Calculated results with some random noise added

Al at the Hf position neighboring Mg at the Hf position in baddeleyite-type HfO2 was studied in approximate HSE06 hybrid DFT, where its pair binding energy (positive = bound) for Al_Hf^- + Mg_Hf^2- ⇌ (Al_Hf-Mg_Hf)^3- equals -0.16 eV.